Read every value below as a machine-learned estimate of what the stated method would give, not as a calculation or measurement. Some random noise has been added.

What does surrogate HSE06 give for the binding energy of the complex (energy released on pairing) for neutral pair from neutral constituents of Te on O's site next to interstitial Fe in Si2N2O (Cmc21)? 0.2 eV.
The predicted binding energy E_b (neutral defects, energy cost of separating the pair) for the Ga-Cl pair (Ga_{Zn}–Cl_{S}) in zinc blende ZnS (F-43m), using surrogate HSE06, is about 0.1 eV.
The value we adopt for the surrogate HSE06 complex binding energy (> 0 is attractive) for neutral pair from neutral constituents of a Co interstitial next to a Li interstitial (Coᵢ–Liᵢ) in c-boron nitride is 1.9 eV.
For a system consisting of the (Co_i + S_i) complex in B1 MgO, the surrogate HSE06 pair binding energy (positive if bound) for neutral pair from neutral constituents is 5.7 eV.
The surrogate HSE06 result for the binding energy (neutral pair from neutral constituents, positive = bound) of a vacancy of O next to Be on N's site in Si2N2O (Cmc21) is 2.18 eV.
Within surrogate HSE06, the pairing energy for neutral defects (positive if bound) for S on O's site next to interstitial B in theta-Al2O3 (C2/m) comes to about -0.58 eV.
Result for a pair made of Na in an interstitial position and a S self-interstitial in zinc-blende ZnS, surrogate HSE06 level, pair binding energy (neutral pair from neutral constituents, isolated defects minus complex): about 1.97 eV.
The surrogate HSE06 functional places the binding energy (positive if they attract) (between neutral defects) for the Al$_\text{C}$–B$_\text{C}$ center in cubic diamond (C) at 1.48 eV.
For the pairing energy for neutral defects (isolated defects minus complex) for a Ba atom occupying a Zn lattice site paired with an As atom occupying a S lattice site in zinc-blende ZnS, the surrogate HSE06 value is 0.3 eV.
The association energy (neutral defects, positive means attraction) that surrogate HSE06 assigns to Ti at an interstitial site next to vanadium incorporated on the Cd sublattice in cubic CdTe is 1.96 eV.
The entry for the H_O-Si_Sn complex in rutile SnO2 records the surrogate HSE06 binding energy of the complex (isolated defects minus complex) for neutral defects as 0.17 eV.
The entry for a nickel–scandium defect pair (Ni<sub>B</sub>–Sc<sub>i</sub>) in h-boron nitride (No. 194) records the surrogate HSE06 binding energy of the complex (positive if bound) for neutral defects as about 4.36 eV.
If you need the pair binding energy (isolated defects minus complex) for neutral pair from neutral constituents for phosphorus on the oxygen site next to arsenic on the oxygen site (PO–AsO) in ZnGaInO$_4$ (P2/m, ordered mixed crystal), surrogate HSE06 gives 1.32 eV.
What does surrogate HSE06 give for the association energy (positive = bound) for neutral defects of Ga replacing Zn neighboring Te replacing Se (Ga_Zn–Te_Se) in cubic ZnSe? 0.5 eV.
Checked the surrogate HSE06 binding energy (positive if they attract) (between neutral defects) for Zn on Si's site next to interstitial Cr in 3C-SiC (F-43m) and got 3.4 eV.
Estimated association energy (neutral defects, energy released on pairing) for a complex of a Nb atom occupying a Zr lattice site and an Ag atom occupying a Si lattice site (NbZr–AgSi) in zircon (ZrSiO4) (surrogate HSE06): 4.5 eV.
